Estimated by a model fitted to DFT

A nearest-neighbor pair of hafnium on the zirconium site and boron replacing a zirconium atom in monoclinic ZrO2 was studied in ML-estimated HSE06, where its binding energy (positive if they attract) (B_Zr(0) + Hf_Zr(0) → B_Zr–Hf_Zr(0)) equals 0 eV.